Rough figures, taken from calculations and perturbed at random.

According to approximate DFT-r2SCAN, the migration barrier in all three dimensions for Arᵢ diffusion in wurtzite BeO (P6₃mc, neutral) equals about 1.4 eV.
The migration barrier in all three dimensions for Asᵢ diffusion in bixbyite Sc₂O₃ (Ia3̄, +5 charge state) (remark: r2SCAN's barrier changed by -0.57 eV from the smaller supercell to the larger, so it may not be converged in the cell's size), according to approximate DFT-r2SCAN, is about 1.55 eV.
Modelling H migration by the interstitial mechanism in AlN (P63mc, wurtzite, charge +1) with approximate DFT-HSE06, one finds that the migration energy in the (0 0 1) plane is about 1.6 eV.
In approximate DFT-r2SCAN, the migration energy along [0 1 0] associated with Cᵢ diffusion in β-Ga₂O₃ (C2/m, +4 charge state) is 1.5 eV.
The approximate DFT-r2SCAN migration barrier in all three dimensions for diffusion of Ni-site Al via Ni vacancies in fcc Ni (Fm3̄m) is 1.1 eV.
Applied to Geᵢ diffusion in zircon-type HfSiO₄ (I4₁/amd, +4 charge state) (remark: r2SCAN's barrier changed by +0.46 eV from the smaller supercell to the larger, so it may not be converged in the cell's size), approximate DFT-r2SCAN gives the migration energy along [0 0 1] as 1.52 eV.
Property: migration barrier in all three dimensions; system: Bᵢ diffusion in fcc Ir (Fm3̄m); approximate DFT-r2SCAN value: about 2.65 eV.
Applied to He migration by the interstitial mechanism in Ni (Fm-3m, fcc), approximate DFT-r2SCAN gives the migration barrier in all three dimensions as 0.41 eV.
According to approximate DFT-r2SCAN, the migration energy in the (0 0 1) plane for Mnᵢ diffusion in tetragonal SnO (P4/nmm, +2 charge state, unpaired electrons: 5) equals about 0.64 eV.
Our approximate DFT-r2SCAN estimate of the migration energy along [0 0 1] for Sbᵢ diffusion in zircon-type HfSiO₄ (I4₁/amd, +3 charge state) is about 1.7 eV.
Here the migration energy along [0 1 0] for Crᵢ diffusion in θ-Al₂O₃ (C2/m, neutral, unpaired electrons: 4) is given by approximate DFT-HSE06 as 0.02 eV.
The value we adopt for the approximate DFT-HSE06 migration barrier in all three dimensions of Nᵢ diffusion in zinc-blende GaSb (F4̄3m, neutral, unpaired electrons: 1) (remark: The search reached its limit of time before it had tried every likely hop, so a lower path is likelier than usual; The final single points moved r2SCAN's barrier by +0.23 eV, so it depends on the k-points, or on which electronic state a run finds) is about 0.8 eV.
The approximate DFT-r2SCAN value of the migration energy along [0 0 1] for Ag migration by the interstitial mechanism in HfO2 (Pca21, polar orthorhombic, charge +1) is about 1.20 eV.
Result for diffusion of O-site S via O vacancies in β-Ga₂O₃ (C2/m, neutral), approximate DFT-HSE06 level, migration energy along [0 1 0]: 3.56 eV.
The table lists the approximate DFT-r2SCAN migration barrier in all three dimensions for Arᵢ diffusion in diamond-cubic Ge (Fd3̄m, neutral) as about 1.70 eV.
